These calculated values have been blurred a little, so none is exact

- hexagonal La2O3 (P-3m1), F on O's site next to interstitial O: approximate HSE06 (remark: the host may rearrange around F_O–O_i(+1); F_O–O_i(-1) has rearranged away from the named sites) energy of the +1/-1 transition above the valence band top 1.28 eV
- 4H-SiC, Be substituting for Si paired with substitutional P on the C sublattice: approximate HSE06 transition level above valence band (0/-1) 0.79 eV
- diamond, complex of substitutional Ge on the C sublattice and interstitial C: approximate HSE06 +1/0 level, VBM-referenced 0.92 eV
- BN (F-43m), substitutional S on the N site next to the H interstitial: approximate HSE06 (remark: S_N–H_i(+2) is lower with its parts further apart) thermodynamic charge transition level (+2/0) from the valence band 2.81 eV
- monoclinic ZrO2, Al replacing a Zr atom paired with Mg at a Zr site: approximate HSE06 (remark: the host may rearrange around Al_Zr–Mg_Zr(-1)) position of the -1/-3 level above the VBM 2.06 eV
- bulk 2H-MoS2, Se on S's site next to a vacancy of S: approximate HSE06 (remark: Se_S–v_S(-1) has its parts in two layers) 0/-1 level, VBM-referenced 0.66 eV
- polar orthorhombic HfO2, one F atom in place of a host O atom with a single Mg atom replacing Hf as its nearest neighbour: approximate HSE06 (remark: the host may rearrange around F_O–Mg_Hf(+1)) position of the +1/-1 level above the VBM 1.55 eV
- bulk 2H-WS2, nearest-neighbor pair of nitrogen on the sulfur site and a C_S substitution: approximate HSE06 (remark: C_S–N_S(-2) has its parts in two layers; C_S–N_S(-3) has its parts in two layers; at or just beyond a band edge in HSE06) location of ε(-2/-3) above the valence band edge 1.32 eV
- β-Si3N4, aluminum at a silicon site next to an extra, interstitial oxygen atom: approximate HSE06 (remark: the host may rearrange around Al_Si–O_i(-3)) position of the -1/-3 level above the VBM 3.33 eV
- HfZrO4 (Pc), V_Hf defect and a single H interstitial side by side, an ordered alloy: approximate HSE06 (remark: the host may rearrange around v_Hf–H_i(0)) transition level above valence band (0/-1) 1.74 eV
- α-quartz SiO2, N occupying one O site in the first coordination shell of a single Mg atom replacing Si: approximate HSE06 (remark: Mg_Si–N_O can rearrange into a lower defect) transition level above valence band (-1/-2) 5 eV
- diamond-cubic Ge (Fd-3m), 1NN complex of the F_i defect with a vacancy on the Ge sublattice: approximate HSE06 +1/0 thermodynamic level (from VBM) 0.3 eV